{"formula": "AlMo4V5", "sg": "C2/m, #12", "xc": "ML-r²SCAN+rVV10", "E_form [eV/atom]": -0.13}
{"formula": "AlTi2Ca9", "sg": "R-3m", "xc": "ML-r2SCAN", "E_form [eV/atom]": 0.09}
{"formula": "RbKAuP", "sg": "P21/m", "xc": "ML-r²SCAN+rVV10", "E_form [eV/atom]": -0.55}
{"formula": "TlLuSi2Te2S5", "sg": "R-3m, #166", "xc": "ML-r²SCAN+rVV10", "E_form [eV/atom]": -0.83}
{"formula": "Mn8Co4Po4Sb3Pt2", "sg": "I-4, #82", "xc": "ML-r2SCAN", "E_form [eV/atom]": -0.21}
{"formula": "AlSr2Si", "sg": "Amm2, #38", "xc": "ML-r2SCAN", "E_form [eV/atom]": -0.42}
{"formula": "UGd3O8", "sg": "R-3m, #166", "xc": "ML-r²SCAN+U", "E_form [eV/atom]": -3.57}
{"formula": "TaCuTe3", "sg": "P2/m, #10", "xc": "ML-HSE06", "E_form [eV/atom]": -0.35}
{"formula": "CaCeAs2O8", "sg": "C2/m, #12", "xc": "ML-r2SCAN", "E_form [eV/atom]": -2.37}
{"formula": "GaIn4Sc15", "sg": "P4/mmm, #123", "xc": "ML-r2SCAN", "E_form [eV/atom]": -0.34}
{"formula": "TlCsSe2S2O2", "sg": "P-1, #2", "xc": "ML-r²SCAN+rVV10", "E_form [eV/atom]": -0.82}
{"formula": "C18H22N2O4", "sg": "P-4, #81", "xc": "ML-r²SCAN+rVV10", "E_form [eV/atom]": -0.20}